Learned estimates of DFT results:

Ba₆BiAs₂P [P2₁/c], P monovacancy (VP), in the growth regime where the defect forms most readily / ML-r²SCAN+rVV10 with HSE06 band edges (remark: further charges may be stable) / E_form (E_F at midgap) 0.6 eV
Ag₂SnTeS₂ [Imm2], N-on-S substitution (NS), in the growth regime where the defect forms most readily / ML-r²SCAN+rVV10 with HSE06 band edges (remark: further charges may be stable) / E_form (E_F at midgap) 3.4 eV
ZnTe [F4̄3m], I-on-Te substitution (ITe), in the growth regime where the defect forms most readily / ML-r²SCAN+rVV10 with HSE06 band edges (remark: further charges may be stable) / E_form (E_F at midgap) 0.7 eV
BaHfF6 [Cmme], Cr on Ba's site, in the growth that favours it most / ML-r²SCAN with HSE06 band edges (remark: further charges may be stable) / E_form (E_F at midgap) 1.2 eV